ML estimates for known or invented materials:

We ran ML-r2SCAN+rVV10 on HfN(100) on TaB2(10-11) (remark: this method failed a lab check) and found that its work per unit area to separate the interface into two free surfaces is 2.72 J/m^2.